Source of all values: a machine-learned model estimating the named method's output, not calculations or measurements. Some random noise has been added.

Evaluating the interfacial work of separation (both surfaces relaxed, impurity retained by the one that binds it more strongly) for Au(001) deposited over 3.5 B atoms per square nanometre on anti-CdI2-type Nb2C(01-12) (remark: not checked against measurements) with ML-r2SCAN gives 2.9 J/m2.
In ML-r2SCAN, the film-substrate work of separation (including relaxation, with the impurity remaining on the surface where it is more stable) associated with Cu(111) in contact with TeO2(101) (paratellurite structure) across an interface containing 0.56 ML of Mn (remark: not checked against measurements) is about 1.4 J/m².
For an overlayer of Ir(111) on KCl(001) (rock salt structure) with 10.3 C atoms per square nanometre at the buried interface (remark: this method failed a lab check: a work of adhesion's change between two substrates), ML-r2SCAN+rVV10 gives the relaxed separation work as about 0.32 J/m².
Checked the ML-r2SCAN+rVV10 impurity-modified work of separation for In(101) on NiSi(011) (MnP structure) with Cr impurities at 1.2e15 cm⁻² between them (remark: this method has passed no lab check, and failed one on pairs that react) and got about 2.7 J/m².
The ML-r2SCAN+rVV10 data give the relaxed work of separation for the TiN(001)/β-YF3-type YF3(010) junction incorporating an amount of O equivalent to 0.62 ML (remark: this method failed a lab check: a work of adhesion's change between two substrates) as 0.4 J/m2.
ML-r2SCAN | an interface holding an amount of Zr equivalent to 0.15 ML between Ni(001) and X2 oxyorthosilicate-type Y2SiO5(-111) (remark: not checked against measurements) | interfacial work of separation (both surfaces relaxed, impurity retained by the one that binds it more strongly) | about 1.7 J/m²
In ML-r2SCAN, the interfacial work of separation (both surfaces relaxed, impurity retained by the one that binds it more strongly) associated with the Tl(0001)/SiO2(001) (α-cristobalite structure) interface with 2.5 atoms of N per square nanometre (remark: not checked against measurements) is 1.65 J/m².
With the ML-r2SCAN+rVV10 functional, the relaxed work of adhesion for a film of TiN(001) on TiO2(100) (rutile structure) with 7.4e14 B atoms per square centimetre at the interface (remark: this method failed a lab check: a work of adhesion's change between two substrates) works out to 1.2 J/m2.
